Predictions of a model fitted to DFT for possibly hypothetical materials:

Calculations on Sb2TeSe2(0001) (R3m) contacted by ZrMo2(100) (Fd-3m), coincidence cell 2 with ML-r²SCAN+rVV10 with HSE06 band edges (remark: this method failed a lab check) yield an electron barrier height of 0.02 eV.
Calculations on I4/mcm Zr2Si(101) on Fm-3m Li3Sb(100), fit 2 with ML-r²SCAN+rVV10 with HSE06 band edges (remark: this method failed a lab check) yield an electron barrier height of 0.41 eV.
Calculations on Fm-3m Co2MnSi(110) on P6/mmm Li3N(10-10) with ML-r²SCAN+rVV10 with HSE06 band edges (remark: this method failed a lab check) yield an electron barrier height of 0.79 eV.
With ML-r²SCAN+rVV10 with HSE06 band edges, we obtain for manganese telluride (10-10) (P6_3/mmc) contacted by Ba3SnO(100) (Pm-3m) (remark: this method failed a lab check) an electron barrier height of 0.47 eV.
Calculations on BiAlO3(11-20) (R3c) contacted by indium(101) (I4/mmm) with ML-r²SCAN+rVV10 with HSE06 band edges (remark: this method failed a lab check) yield an electron barrier height of 0.68 eV.
Calculations on copper zinc germanium selenide (103) (I-42m) contacted by Bi4Se3(0001) (R-3m) with ML-r²SCAN+rVV10 with HSE06 band edges (remark: this method failed a lab check) yield an electron barrier height of 0.21 eV.
Calculations on Pmmn Cu3Ge(001) on P4/nmm LaCuOS(001) with ML-r²SCAN+rVV10 with HSE06 band edges (remark: this method failed a lab check) yield an electron barrier height of 2.15 eV.
Calculations on terbium nitride (100) (Fm-3m) contacted by tungsten diphosphide (021) (Cmc2_1) with ML-r²SCAN+rVV10 with HSE06 band edges (remark: this method failed a lab check; 4f levels left out) yield an electron barrier height of -0.12 eV.